Estimated by a model fitted to DFT

Compound, Theory, Remark, Result
LaRh2 (100) [Fd-3m] on top of MgSc2S4 (100) [Fd-3m], ML-r2SCAN+rVV10, this method failed a lab check: work of separation, interface separation energy 1.97 J/m^2
Zr (0001) [P63/mmc] on top of La2Si2O7 (011) [P21/c], ML-r2SCAN+rVV10, this method failed a lab check: work of separation, interface separation energy 1.33 J/m^2
Ta2C (10-10) [P-3m1] on top of Ru (10-10) [P63/mmc], ML-r2SCAN+rVV10, -, interface separation energy 6.52 J/m^2
Fe (100) [Im-3m] on top of Mn5Ge3 (10-10) [P63/mcm], ML-r2SCAN+rVV10, -, interface separation energy 3.35 J/m^2
R-3 Y6WO12(10-11) on R-3m KPrS2(0001), ML-r2SCAN+rVV10, -, interface separation energy 0.67 J/m^2
SrZrO3 (010) [Pnma] on top of LaP (100) [Fm-3m], ML-r2SCAN+rVV10, -, interface separation energy 1.92 J/m^2
NbTe4 (100) [P4/mcc] on top of InGaSb2 (100) [P-4m2] [zincblende (110)], ML-r2SCAN+rVV10, this method failed a lab check: work of separation, interface separation energy 0.44 J/m^2
AlGaN2 (100) [Pmc21] [wurtzite (11-20)] on top of CaPdF6 (01-12) [R-3], ML-r2SCAN+rVV10, -, interface separation energy 2.62 J/m^2
CaSnF6 (01-12) [R-3] on top of SrZnO2 (001) [Pnma], ML-r2SCAN+rVV10, -, interface separation energy 1.35 J/m^2
Co2MnGe (111) [Fm-3m] on top of La2O3 (01-11) [P-3m1], ML-r2SCAN+rVV10, this method failed a lab check: work of separation, interface separation energy 1.74 J/m^2
CaZn2As2 (10-11) [P-3m1] on top of PbI2 (0001) [P63mc], ML-r2SCAN+rVV10, -, interface separation energy 0.25 J/m^2
Fm-3m Ir(111) on Pm-3m Ni3Si(110), ML-r2SCAN+rVV10, -, interface separation energy 4.98 J/m^2
Cmcm FeAl6(001) on Pmc21 InGaN2(010) [wurtzite (10-10)], ML-r2SCAN+rVV10, this method failed a lab check: work of separation, interface separation energy 2.45 J/m^2
P21/c MoO2(10-1) on I4/mmm In(101), ML-r2SCAN+rVV10, -, interface separation energy 0.84 J/m^2
LaCd (111) [Pm-3m] on top of Al5C3N (0001) [P63/mmc], ML-r2SCAN+rVV10, this method failed a lab check: work of separation, interface separation energy 1.21 J/m^2
P-3m1 MgBr2(0001) on Pna21 ZnGeN2(100), ML-r2SCAN+rVV10, -, interface separation energy 0.32 J/m^2
Pt (111) [Fm-3m] on top of TbMg (111) [Pm-3m], ML-r2SCAN+rVV10, -, interface separation energy 4.27 J/m^2
NbB2 (0001) [P6/mmm] on top of LaRh (111) [Cmcm], ML-r2SCAN+rVV10, -, interface separation energy 3.42 J/m^2
Ba3GeO (010) [Pnma] on top of BaMoO4 (112) [I41/a], ML-r2SCAN+rVV10, -, interface separation energy 0.91 J/m^2
ZrB12 (111) [Fm-3m] on top of NiTe2 (0001) [P-3m1], ML-r2SCAN+rVV10, -, interface separation energy 1.35 J/m^2
R-3 Mo3Te4(10-11) on I4/mcm Fe2B(001), ML-r2SCAN+rVV10, -, interface separation energy 1.86 J/m^2
C (100) [Fd-3m] on top of K2SnCl6 (100) [Fm-3m], ML-r2SCAN+rVV10, -, interface separation energy 0.36 J/m^2
Ti3AlC2 (0001) [P63/mmc] on top of Na (110) [Im-3m], ML-r2SCAN+rVV10, -, interface separation energy 1.29 J/m^2
Ti (0001) coating on SrSnO3 (001), ML-r2SCAN+rVV10, this method failed a lab check: a work of adhesion's change between two substrates, work of interfacial separation per unit area 4.95 J/m^2